Surrogate-model predictions

Task: estimate the ML-estimated r2SCAN+rVV10 result for Re(0001) bonded to OsB2(210) (remark: this method has passed no lab check, and failed one on pairs that react).
Answer: work of separation W_sep 4.27 J/m^2